These calculated values have been blurred a little, so none is exact

| Crystal | Symmetry | System | Method | Result |
|---|---|---|---|---|
| β-Ga2O3 | - | In substituting for Ga paired with an O_i interstitial | approximate HSE06 | E(+1/0) − E_VBM 1.63 eV |
| m-HfO2 | - | substitutional Sn on the Hf site adjacent to an extra O atom between lattice sites | approximate HSE06 | transition level above valence band (0/-2) 2.75 eV |
| Al2O3 | - | Ga(i) [+3], θ-phase | approximate r2SCAN | migration enthalpy (along [0 1 0]) 0.81 eV |
| diamond cubic Si | Fd-3m | single Cr interstitial and substitutional Sn on the Si site on neighbouring sites | approximate HSE06 | binding energy when E_F lies at mid-gap -0.04 eV |
| hexagonal BN | - | substitutional B on the N site paired with the Si_B substitutional defect at nearest-neighbour distance | approximate HSE06 | binding energy (positive if they attract) (B_N(-1) + Si_B(+1) → B_N–Si_B(0)) 1.58 eV |